Source of all values: a machine-learned model estimating the named method's output, not calculations or measurements. Some random noise has been added.

ML-HSE06 association energy for neutral defects (positive means attraction) for a pair made of a magnesium dopant on a germanium site and a lithium interstitial defect in zinc-blende SiGe (an ordered alloy): about 1.78 eV.
ML-HSE06 | interstitial Li next to interstitial N in zinc-blende SiGe (F-43m, an ordered alloy) | binding energy for neutral defects (isolated defects minus complex) | 1.3 eV
Within the ML-HSE06 approximation, the incremental interstitial binding energy for the complex formed when an interstitial chromium atom joins the vacancy-centred N2V cluster in diamond cubic Si (#227) (remark: all defects neutral) takes the value about 1.7 eV.
Going by ML-HSE06, the binding energy (neutral defects, positive means attraction) for Sr on Si's site next to interstitial Co in zinc-blende SiGe (F-43m, an ordered alloy) should be 2.3 eV.
Here the pair binding energy for neutral defects (positive means attraction) for a substitutional Ni impurity at the Ge site complexed with a W interstitial defect in zinc-blende GeSi (compositionally ordered alloy) is given by ML-HSE06 as 1.7 eV.
Using ML-HSE06, we find that the binding energy of the added interstitial for the defect in diamond-cubic Ge (Fd-3m) made by adding an interstitial gold atom to the vacancy-dopant cluster GaV (remark: all defects neutral) is about 4.6 eV.
Note that the ML-HSE06 binding energy (positive if they attract) (between neutral defects) for a Fe substitutional on Ge paired with a W substitutional on Ge in zinc blende SiGe (#216, atomically ordered alloy) is 0.4 eV.
When Cu on Ge's site next to Pt on Si's site in zinc-blende SiGe (F-43m, an ordered alloy) is treated with ML-HSE06, the pairing energy (neutral defects, energy released on pairing) is about 0.5 eV.
ML-HSE06 | the defect in diamond-cubic Ge (Fd-3m) made by adding one hafnium atom in an interstitial position to the vacancy-centred Mg2V cluster (remark: all defects neutral) | interstitial-to-cluster binding energy | 2.22 eV
As for a fluorine–strontium defect pair (F_{Ge}–Sr_{Si}) in zinc-blende SiGe (chemically ordered alloy), the binding energy Eb (energy released on pairing) for neutral pair from neutral constituents with ML-HSE06 comes out at about 3.47 eV.
Using ML-HSE06, we find that the E_bind for neutral pair from neutral constituents (positive = bound) for Sn on Si's site next to interstitial Ni in zinc-blende SiGe (F-43m, an ordered alloy) is 0.52 eV.
For the interstitial binding energy (relative to the existing neutral cluster and a distant neutral interstitial, positive if bound) for a vacant site bordered by four Mg in substitutional positions in α-Ge after capturing an extra tungsten atom between lattice sites, the ML-HSE06 value is 2.6 eV.
The table lists the ML-HSE06 total binding energy (energy released on assembling the neutral cluster from isolated neutral defects) for a dopant-vacancy complex of composition Zn2Mg2V in Si-I as 6.6 eV.
For a S–Cl defect pair (S_Si–Cl_i) in Si, the binding energy (positive if they attract) (between neutral defects) at the ML-HSE06 level of theory is 1.72 eV.
Within ML-HSE06, the association energy (positive means attraction) for neutral pair from neutral constituents for the platinum-palladium pair (Pt_Si–Pd_i) in zinc-blende Si0.5Ge0.5 (ordered mixed crystal) comes to about 1.4 eV.
For the incremental binding energy (separate cluster and interstitial minus the combined complex, all neutral) of a single tungsten interstitial held at the B3V complex in silicon-I, ML-HSE06 yields 4.3 eV.
The predicted interstitial trapping energy for the defect in diamond-cubic Ge (Fd-3m) made by adding the tungsten interstitial to the dopant-decorated vacancy Ga3V (remark: all defects neutral), using ML-HSE06, is about 2.9 eV.
Going by ML-HSE06, the complex binding energy (neutral pair from neutral constituents, energy cost of separating the pair) for Pd on Ge's site next to interstitial Zn in zinc-blende SiGe (F-43m, an ordered alloy) should be 1.9 eV.
